| Compound | Symmetry | Functional | Interband part of Im ε(ω) at a photon energy of 0.75 eV |
|---|---|---|---|
| triclinic Al1 In6 P2 Zn1 | P1̄, no. 2 | ML-r2SCAN meta-GGA | 54 |